Estimates, from a fitted model

# ML-estimated refractive index; ML-estimated E_g [eV]; ML-estimated Youngs modulus [GPa]; ML-estimated fusion temperature [kelvin]
potassium gallium disulfide (C2/c) = 2.02 3.65 36.1 1200
Al4CdGaSiSb7 = 3.64 1.14 70 1000
Rb4Mo3S10 = 2.35 1.95 20.2 900
sodium hexafluorocobaltate = 1.40 3.21 58 990
Sr2Rb2Ag2S4O15 = 1.63 4.61 50 1000
Li2CdBr4 = 1.80 4.61 26.2 750
SbNO = 2.29 2.59 45.5 860
RbTiGaO4 = 1.72 4.64 63 1400
CsGaZrO4 = 1.80 5.14 88 1700
K2Sr2Cr3S12 = 2.42 1.57 33.3 1000
MgP2O6 = 1.58 8.50 124 1300
Fe0.7Mg0.08Zn0.12Mn0.1O2H2 (P-3m1) = 1.74 2.99 79 860
MnTiSe3 = 3.50 0.55 66 1300
Cd2Ag2S3O12 = 1.70 4.46 55 990
NaMgN = 2.18 2.19 122 1300
Hf6Sb6S17 = 3.13 1.25 50 1300
LiBr·2H2O = 1.56 5.94 26.2 520
MnLi4(BrO)2 = 1.79 4.66 65 1100
LaCO3 = 1.83 5.33 98 1600
Li2Ca2(SO4)3 = 1.56 8.00 64 1100
BaSnGeSe5 = 2.65 1.74 37.3 1100
Pd0.2Ni0.8F2 = 1.59 4.37 105 1300
Na3BP3NO9 = 1.54 6.37 69 1100
Cs3Rb(MoO4)2 = 1.67 4.69 27.5 1100